Estimated by a model fitted to DFT

Compound, Functional, Remark, Result
MnGa(001)/GaAs(100) junction, ML-r2SCAN+rVV10, this method failed a lab check: work of separation, work of separation (WoS) 2.56 J/m²
TaSe3(10-1)/BaZnO2(10-10) junction, ML-r2SCAN+rVV10, this method failed a lab check: work of separation, work of separation (WoS) 0.41 J/m²
Co(0001) on Bi2O3(−101) (bismite structure), ML-r2SCAN+rVV10, this method failed a lab check: a work of adhesion's change between two substrates, interfacial cleavage energy 1.16 J/m²
Ti3Ge(101)/WC(11-20) junction, ML-r2SCAN+rVV10, -, work of separation (WoS) 4.88 J/m²
Ni(110)/Ru2B3(10-10) junction, ML-r2SCAN+rVV10, -, work of separation (WoS) 4.27 J/m²
Nb3Ge(100)/Dy(0001) junction, ML-r2SCAN+rVV10, -, work of separation (WoS) 3.16 J/m²
TiAl(101)/Fe2P-type Pd2Si(0001) interface, ML-r2SCAN+rVV10, "this method has passed no lab check, and failed one on pairs that react", interfacial cleavage energy 3.32 J/m²
Fm-3m Ir2P(110) on P4/mmm FePt(101), ML-r2SCAN+rVV10, -, work of separation (WoS) 3.36 J/m²